Estimates for ideal, clean interfaces

compound, functional, remark, result
aluminum(001) coating on ζ-Fe2N-structured dimolybdenum carbide (111), ML-predicted r²SCAN+rVV10, "this method has passed no lab check, and failed one on pairs that react", ideal work of separation (W_sep) 3.46 J m⁻²
YNi₂(100) [Fd3̄m]/aluminum nitride (101̄0) [P6₃mc], ML-predicted r²SCAN+rVV10, this method failed a lab check: work of separation, separation work 2.75 J m⁻²